Predictions of a model fitted to DFT (not calculations)

PtV/a-Al₂O₃
functional: ML-DFT-r2SCAN
remark: a learned potential made the glass
rigid work of separation: 2.11 J/m2

AuRe on amorphous HfO2
functional: ML-DFT-r2SCAN
remark: a learned potential made the glass
rigid work of separation: 0.63 J/m2

largely disordered NiRh on amorphous HfO2 with 2 O/nm² between them
functional: ML-DFT-r2SCAN
remark: a learned potential made the glass
rigid work of separation: 2.00 J/m2

largely disordered BaTi/a-ZrO₂
functional: ML-DFT-r2SCAN
remark: a learned potential made the glass
rigid work of separation: 3.59 J/m2

Si₃Ru/a-HfSiO₄
functional: ML-DFT-r2SCAN
remark: a learned potential made the glass
rigid work of separation: 0.93 J/m2

crystalline Pt₃WC₄/a-Al₂O₃
functional: ML-DFT-r2SCAN
remark: a learned potential made the glass
rigid work of separation: 1.32 J/m2

AuRu/a-SiO₂
functional: ML-DFT-r2SCAN
remark: a learned potential made the glass
rigid work of separation: 0.04 J/m2

crystalline Pd/a-HfSiO₄
functional: ML-DFT-r2SCAN
remark: a learned potential made the glass
rigid work of separation: 0.64 J/m2

In₃Mo/a-SiO₂
functional: ML-DFT-r2SCAN
remark: a learned potential made the glass
rigid work of separation: 0.05 J/m2

crystalline PtTc/a-HfO₂
functional: ML-DFT-r2SCAN
remark: a learned potential made the glass
rigid work of separation: 2.09 J/m2

Sb₃Ta/a-Al₂O₃, with 4.5 interfacial O atoms per nm²
functional: ML-DFT-r2SCAN
remark: a learned potential made the glass
rigid work of separation: 1.64 J/m2

largely disordered ZnZr/a-Al₂O₃
functional: ML-DFT-r2SCAN
remark: a learned potential made the glass
rigid work of separation: 3.12 J/m2